Neural-network predictions for real and hypothetical materials (not first-principles results).

## Co3Mg2Mn2O14Ru (P4_2/mnm, #136)
ML-DFT (r2SCAN) results
remark: without LO-TO splitting
maximum zone-center phonon frequency (no LO-TO splitting): 751 cm-1

## Ru(0001)–α-cristobalite-type SiO2(101) interface
ML-r2SCAN+rVV10 with HSE06 band edges results
electron barrier height: 3.66 eV

## a-DyYO3/GaN interface
ML-r2SCAN with hybrid band edges results
remark: a learned potential made the glass; this method failed a lab check; 4f levels left out
conduction band offset ΔE_c (positive if lower in the semiconductor): 1.30 eV

## (110)-oriented BiPbPd surface (I4mm, #107)
ML-RPBE results
RPBE ΔE_ads(*H): 0.22 eV